Machine-learning estimates, not calculations

Q: What does surrogate r2SCAN+rVV10 give for Au(001) on Ta2Si(112) (CuAl2 structure) (remark: this method has passed no lab check, and failed one on pairs that react)?
A: The work of interfacial separation per unit area is 3.4 J/m2.

Task: estimate the surrogate r2SCAN+rVV10 result for Pm-3n Mo3Si(110) on Fd-3m Ge(110) (remark: this method failed a lab check: work of separation).
Answer: interface separation energy 3.9 J/m2

Q: What does surrogate r2SCAN+rVV10 give for a FePt(001)/YSb(100) junction?
A: The interface separation energy is 2.7 J/m2.

Task: estimate the surrogate r2SCAN+rVV10 result for an AuSn(10-11)/SnF4(001) junction (remark: this method failed a lab check: work of separation).
Answer: interface separation energy 0.4 J/m2

Q: What does surrogate r2SCAN+rVV10 give for Cmc21 WP2(010) on Imm2 SrSi6N8(100) (remark: this method failed a lab check: work of separation)?
A: The interface separation energy is 2 J/m2.

Q: What does surrogate r2SCAN+rVV10 give for a Cr5B3(112)/Ru2Si(100) junction?
A: The interface separation energy is 5.6 J/m2.

Task: estimate the surrogate r2SCAN+rVV10 result for a Li2ZrF6(10-10)/SrPo(100) junction.
Answer: interface separation energy 0.5 J/m2

Q: What does surrogate r2SCAN+rVV10 give for a Mo3B2(100)/HoTe(100) junction?
A: The interface separation energy is 2.6 J/m2.